A fitted model's guesses for possibly hypothetical materials (not calculations)

monoclinic ClH2O2Yb [P21/m, monoclinic], calculated at 300 K | ML-r2SCAN+rVV10 | lattice thermal conductivity κl in the absence of isotopic disorder: 5 W/(m K)
triclinic Ca7CsFO31W8(01-2) surface [P1, triclinic], from the bulk band edges | ML-r2SCAN | IP: 7.6 eV
amorphous SiO2/HfO2 with an oxide layer of 75% B and 25% Po | ML-r2SCAN (remark: a learned potential made the glass; this method failed a lab check; the HfO2 is largely crystalline) | ΔVT: -0.76 V
monoclinic K2O4Tl2Y [C2/m, monoclinic] | ML-r2SCAN | conduction-band effective mass: 0.9 m₀
amorphous Al oxynitride with 48% N | ML-r2SCAN (remark: a learned potential made the glass) | ε(0): 9
MgMoO4 [Pmm2], neutral Mo vacancy, Mo-rich | ML-r2SCAN | formation energy E_f: 12.6 eV
triclinic Cl3H10Mn12N2Sb(1-10) surface [P-1, triclinic] | ML-r2SCAN+rVV10 | surface formation energy: 0.5 J m⁻²
monoclinic Mg2N6Si2Sr3(11-2) surface [C2/c, monoclinic] | ML-r2SCAN | surface formation energy: 1.1 J m⁻²
amorphous N82Sr18 oxide | ML-r2SCAN+rVV10 (remark: a learned potential made the glass) | elastic modulus (E): 37 GPa
β-tin tetraborate, Ge_Sn, in the growth limit that most favours this defect | ML-r2SCAN with HSE06 band edges (remark: further charges may be stable) | formation energy with the Fermi level at midgap: 0.8 eV
orthorhombic Al2Au3GeTi12 [Immm, orthorhombic] | ML-r2SCAN | formation energy from the elements: -0.4 eV per atom
tetragonal Ag2CdGeSe4 [I-42m, tetragonal], Cd_Ag | ML-r2SCAN with HSE06 band edges (remark: further charges may be stable) | charge-state transition level (+/0) referenced to the VBM: 0.8 eV
MgTe/Mg0.375Cd0.625Te heterojunction, pseudomorphic on CdTe(001) | ML-HSE06 with spin–orbit coupling (remark: this method failed a lab check) | electron barrier from the first layer into the second layer: -0.7 eV
monoclinic GaIn(100) surface [P21/m, monoclinic] | ML-r2SCAN | surface formation energy: 0.4 J m⁻²
triclinic ClCr2F4I2Tl [P-1, triclinic] | ML-HSE06 | predicted band-gap energy: 2.0 eV
film of cubic SrHg(100) on cubic K2PtCl6(111) | ML-r2SCAN+rVV10 (remark: this method failed a lab check) | interfacial work of separation: 1.7 J m⁻²
amorphous Ge0.52Si0.48O2 | ML-r2SCAN+rVV10 (remark: a learned potential made the glass) | elastic modulus (E): 54 GPa
Fm-3m NiSi2(111) on Cmcm Ta3N5(001) | ML-r2SCAN+rVV10 with HSE06 band edges (remark: this method failed a lab check) | Ec − EF at the interface: 0.2 eV
rhombohedral AlIn3 [R-3m, rhombohedral] | ML-r2SCAN | incompressibility: 48 GPa
NaEuSnO4 [Pnma] | ML-r2SCAN | mh: 4 m₀
tetragonal GeInNbO6 [P42nm, tetragonal], carriers: holes | ML-HSE06 with spin-orbit coupling where it matters, averaged at 300 K, over all directions | HSE06 mean hole effective mass mh*: 1.7 m₀
rhombohedral Ba2BiLaO6(0001) surface [R-3, rhombohedral] | ML-r2SCAN+U | IP: 3.8 eV
monoclinic BrCl2I3K2Ti [Cc, monoclinic] | ML-r2SCAN+rVV10 | conduction-band effective mass: 3 m₀
tetragonal Mg6PdRh [I4/mmm, tetragonal], pair of Mg_Pd and Pd_Mg antisite defects, charge: 0 | ML-r2SCAN | total energy change on exchanging the positions of two nearby atoms: 0.7 eV
tetragonal CaMoO4 (calcium molybdate) [I41/a, tetragonal], H_i | ML-r2SCAN with HSE06 band edges (remark: further charges may be stable) | charge-state transition level (+/0) referenced to the VBM: 3.7 eV
trigonal Ca2GeMgS4 [P3m1, trigonal] | ML-r2SCAN | incompressibility: 58 GPa
tetragonal BiLaO8SbV [I41/amd, tetragonal] | ML-r2SCAN | ion-clamped dielectric constant (r²SCAN): 4.6
monoclinic Sb5SnZr8 [C2/m, monoclinic] | ML-r2SCAN+rVV10 | plasma energy: 2.2 eV
tetragonal CrO5V [P4/n, tetragonal] | ML-r2SCAN+rVV10 (remark: without LO-TO splitting) | ω_max(Γ): 1027 cm-1
La6PtSn [Cm] | ML-r2SCAN | formation energy from the elements: -0.6 eV per atom
monoclinic Bi2Te3 (bismuth telluride) [Cc, monoclinic], V_Te | ML-r2SCAN+rVV10 with HSE06 band edges (remark: further charges may be stable) | charge-state transition level (0/-) referenced to the VBM: 0.6 eV
Zr3V2CoSb3 [I4/mmm], (114) surface | ML-PBEsol | surface formation energy: 1.6 J m⁻²